{"formula": "non-crystalline La-Bi-Ge-O (cation ratio La:Bi:Ge = 53:30:17)", "xc": "ML-r2SCAN+rVV10", "remark": "a learned potential made the glass", "mass density (ρ) [g/cm³]": 6.65}
{"formula": "In3Hf on top of a-HfO2, interfacial oxygen 4.5 nm⁻²", "xc": "ML-r2SCAN meta-GGA", "remark": "a learned potential made the glass; this method failed a lab check", "effective work function (EWF) [eV]": 4.13}
{"formula": "YZrRu", "sg": "P-62m, no. 189", "xc": "ML-r2SCAN meta-GGA", "compression modulus [GPa]": 105}
{"formula": "La0.5Y0.5Al0.25Sc0.75O3–PbSnO3 heterointerface grown on KTaO3(001)", "xc": "an ML model of a dielectric-dependent hybrid+SOC", "remark": "this method failed a lab check", "valence band step from PbSnO3 to La0.5Y0.5Al0.25Sc0.75O3 [eV]": -0.54}
{"formula": "amorphous Ge94Y6 oxide", "xc": "ML-r2SCAN meta-GGA", "remark": "a learned potential made the glass", "ΔE_form [eV/atom]": -2.17}
{"formula": "VNb2O6", "sg": "C2/c, no. 15", "xc": "ML-r2SCAN meta-GGA", "compression modulus [GPa]": 150}
{"formula": "amorphous Sb23Ge12As7S52Se6", "xc": "ML-r2SCAN+D3", "remark": "a learned potential made the glass", "predicted E_g (without band tails) [eV]": 1.99}
{"formula": "(1-11) ordered Cs1.5Li0.5Mo3Se4 surface", "sg": "P-1, no. 2", "case": "from the bulk band edges", "xc": "ML-HSE06 hybrid DFT", "valence band maximum below the vacuum level [eV]": 4.14}
{"formula": "(101) Ag2ZnSiTe4 surface", "sg": "I-42m, no. 121", "xc": "ML-r2SCAN meta-GGA", "E_surf [J/m^2]": 0.30}
{"formula": "a-SiO2/silver oxide/a-HfO2 heterostructure", "xc": "ML-r2SCAN meta-GGA", "remark": "a learned potential made the glass; this method failed a lab check; the HfO2 is largely crystalline", "threshold voltage shift [V]": -0.945}
{"formula": "K5Hf2F13", "sg": "C2/m", "xc": "ML-r2SCAN meta-GGA", "r2SCAN high-frequency relative permittivity": 2.04}
{"formula": "Ge7O9", "sg": "C2/m, no. 12", "xc": "ML-r2SCAN meta-GGA", "predicted electronic band gap [eV]": 2.33}